# Properties predicted by machine learning for real and hypothetical materials (not simulated directly)

[ML-r2SCAN meta-GGA] Ca3CoGa3Ge2 (space group P-62m): elastic shear modulus = 45.0 GPa